| crystal | symmetry | theory | electrical resistivity times electron mean free path (ρ·λ) for transport along the best axis [×10⁻¹⁶ Ω m²] |
|---|---|---|---|
| Pd2Cu4Bi3 | C2/m, #12 | ML-r2SCAN | 12.9 |
| Ba3Cu21SiPd6 | P4_2/mnm, #136 | ML-r2SCAN | 16.2 |
| CsAgIn4 | Cmcm, #63 | ML-r2SCAN | 16.5 |
| AgGa5In2 | Pbam, #55 | ML-r2SCAN | 8.4 |
| Ba3Bi3Sc6O14 | Fmm2, #42 | ML-r2SCAN | 34.0 |
| V2HfGe | P6_3/mmc, #194 | ML-r2SCAN | 19.8 |
| MgPdIn | P-62m | ML-r2SCAN | 12.8 |
| SrInBi3 | P2_1/m, #11 | ML-r²SCAN+rVV10 | 20.1 |
| Mg6Sc3Al3Ga2Sn2Rh2 | Pmmm, #47 | ML-r2SCAN | 17.0 |
| OSc2Ga4 | Immm, #71 | ML-r2SCAN | 14.2 |
| VPdAs2 | Cmcm, #63 | ML-r2SCAN | 18.0 |
| Sc7Al3VC | I4/mmm, #139 | ML-r2SCAN | 31.0 |
| Gd7YZn24Ni14Au3 | P6/mmm | ML-r2SCAN | 12.1 |
| Hf2Al8P | Immm, #71 | ML-r2SCAN | 13.6 |
| LaTc6Ag6 | Immm, #71 | ML-r2SCAN | 13.0 |
| Ca2CrZn | Amm2, #38 | ML-r2SCAN | 16.3 |
| Sc2Ni3PtGa2 | P3m1 | ML-r2SCAN | 9.2 |
| Ca3ZrInAg6Ir2 | P4/mmm, #123 | ML-r2SCAN | 16.0 |
| Zr2PSe2Te4 | R3m, #160 | ML-r²SCAN+rVV10 | 30.2 |
| Yb7Pd3 | P6_3mc, #186 | ML-r2SCAN | 36.2 |
| YAgBi2 | Cmcm, #63 | ML-r2SCAN | 16.5 |
| RuYTe6 | R-3, #148 | ML-r2SCAN | 28.2 |
| MgMn2Ag2RuAu2 | P4/mmm, #123 | ML-r2SCAN | 15.5 |
| ScCoTe4 | Cmcm, #63 | ML-r2SCAN | 18.0 |
| Y2NbRh9 | P4/mmm, #123 | ML-r2SCAN | 8.7 |
| Y3InGa3 | C2/m, #12 | ML-r2SCAN | 26.7 |
| Ru2MnGa | P4/mmm, #123 | ML-r2SCAN | 10.2 |
| Mg2TiAu3In4 | P-4m2, #115 | ML-r2SCAN | 16.2 |
| CaBe3ZnSi7Ni9 | P4mm, #99 | ML-r2SCAN | 10.2 |
| Sc4NiIn | P2_1/m, #11 | ML-r2SCAN | 22.7 |
| PSn2 | P6_3/mmc, #194 | ML-r2SCAN | 13.9 |
| LaScZn2In2 | P3m1, #156 | ML-r2SCAN | 41.9 |